# Predictions of a model fitted to DFT (not calculations)

Calculations on MnBiO3 [P-1] with ML-hybrid DFT (HSE06) yield an electronic part of the relative permittivity (εel) of 6.26.
Calculations on LiHgTiAsO6 [Pc] with ML-hybrid DFT (HSE06) yield a static dielectric constant ε0 of 34.9.
With ML-r²SCAN+rVV10, we obtain for FrRbPdSe₂ (francium rubidium palladium selenide) [Imm2] an average electron effective mass of 0.93 m0.
Calculations on Fe₃Cu₂Tc₃Ni₄Pd₄ [R3m] with ML-DFT (PBEsol) yield a rigidity modulus of 83 GPa.
With ML-r²SCAN+rVV10, we obtain for Rb₄Na₃Ga₃S₂O₆ [P1̄] a rigidity modulus of 18.4 GPa.
Calculations on a neutral v_Te center in CuHgGaTe₃ (copper mercury gallium telluride) [Cm] (Te-rich limit) with ML-r²SCAN+rVV10 yield a ΔEf of 1.58 eV.
With ML-DFT (r2SCAN), we obtain for CaLa2Mg2Cu3 [Pnma] (remark: without LO-TO splitting) a highest optical phonon frequency at Γ of 232 cm⁻¹.
Calculations on a (010) slab of CuMg₁₄TiO₁₆ (copper magnesium titanium oxide) [Pmmm] with ML-DFT (r2SCAN) yield a surface energy per unit area of 1.03 J/m^2.
Calculations on the W₃Mn–a-HfO₂ interface with ML-DFT (r2SCAN) (remark: a learned potential made the glass; this method failed a lab check) yield an effective workfunction Φ_eff of 3.89 eV.
Calculations on non-crystalline Ga₀.₇₆La₀.₂₄O₁.₃₄₈N₀.₁₀₁ with ML-DFT (r2SCAN) (remark: a learned potential made the glass) yield an estimated electronic band gap taking tail states into account of 3.12 eV.
With ML-r²SCAN+rVV10 with HSE06 band edges, we obtain for a NiAs(101̄0)/trigonal SiO₂(101̄0) stack (remark: this method failed a lab check) a Schottky barrier height for electrons of 3.84 eV.
Calculations on Cs3InAs2 [Ibam] with ML-r²SCAN+rVV10 yield a rigidity modulus of 6.8 GPa.
Calculations on Pb₂ZrO₆ (lead zirconium oxide) [Cmmm] with ML-hybrid DFT (HSE06) yield a formation energy of -1.65 eV atom⁻¹.
Calculations on Ba on Ag's site in Ag2Al2SeS3 [C2] with ML-r²SCAN with HSE06 band edges (remark: further charges may be stable) yield a (0/+1) CTL above the VBM of 2.85 eV.
Calculations on Fm-3m InTe(100) on F-43m InAs(110) with ML-r²SCAN+rVV10 (remark: this method failed a lab check) yield an ideal work of separation (W_sep) of 0.58 J/m^2.
Calculations on GdMg₂O₄ (gadolinium magnesium oxide) [Pnma] with ML-r²SCAN+rVV10 yield an estimated band gap Eg of 0.20 eV.